We used a machine-learned model to estimate what the named method would give for every value below; these are not calculations or measurements. Some random noise has been added.

We consider an interstitial Na atom directly beside interstitial Nb in Si, for which the ML-estimated HSE06 binding energy (drop in energy from two distant neutral defects to one neutral pair) is 1.0 eV.
In the case of Sb(0001) on monazite-type LaPO4(010) with Cr at 2.3 atoms per nm² trapped beneath the film (remark: this method failed a lab check: a work of adhesion's change between two substrates), the work of separation (relaxed, with the impurity staying on whichever surface gives the lower energy) from ML-estimated r2SCAN+rVV10 is 0.48 J/m2.
What does ML-estimated HSE06 give for the neutral-pair binding energy (positive when the pair is more stable than its separate neutral parts) of one H atom in place of a host Te atom in the first coordination shell of the P_Te substitutional defect in ZnTe (F-43m)? 0.61 eV.
The ML-estimated HSE06 data give the neutral-pair binding energy (positive when the pair is more stable than its separate neutral parts) for substitutional Ni on the Ti site and one B atom in an interstitial position in adjacent positions in the tetragonal SrTiO3 lattice as 4.35 eV.
With exchange and correlation described by ML-estimated HSE06, the interstitial binding energy (relative to the existing neutral cluster and a distant neutral interstitial, positive if bound) for vanadium at an interstitial site attached to a cluster of three Zn substituted next to a vacancy in germanium is 2.29 eV.
System: an interstitial Ti atom immediately neighbouring a single Cl atom replacing Ge in germanium; functional: ML-estimated HSE06; pair dissociation energy (energy needed to split the neutral pair into isolated neutral defects): 2.51 eV.
In this work, the interface segregation energy for a single P atom replacing Si at the interface between TiNi2Ga (relaxed from COD 1522461) and Si(001) (remark: an idealized interface) at the ML-estimated r2SCAN level is -0.5 eV.
As for the Y5Ge3/Si(111) heterointerface hosting Be substituting for Si (remark: an idealized interface), the best-site segregation energy (interface minus semiconductor interior) with ML-estimated r2SCAN comes out at -2.00 eV.
